compound, symmetry, case, functional, remark, result
Mg₁₃TeS₁₂, R3̄, -, ML-DFT (r2SCAN), -, electronic permittivity by r2SCAN 5.2
"amorphous SiYLaON (23.8 at.% Si, 8.6 at.% Y, 4.8 at.% La, 52.7 at.% O and 10 at.% N)", -, -, ML-r2SCAN with HSE06's shift, a learned potential made the glass; this method failed a lab check, predicted Tauc gap 5.3 eV
intermetallic Mg₃Ir₂Al, Fd3̄m, "V_Mg⁰, Mg-rich", ML-DFT (r2SCAN), -, formation energy 2.2 eV
TlAgTiF₆ (thallium silver titanium fluoride), P3, -, ML-G0W0 with spin-orbit coupling, -, predicted band gap 6.1 eV